Learned estimates of DFT results for possibly hypothetical materials:

Calculations on the BaTi0.5Hf0.5O3/LaSc0.5Al0.5O3 interface on PrScO3(001) with an ML model of a dielectric-dependent hybrid + SOC (remark: this method failed a lab check) yield a CBO (LaAl0.5Sc0.5O3 relative to BaHf0.5Ti0.5O3) of 2.01 eV.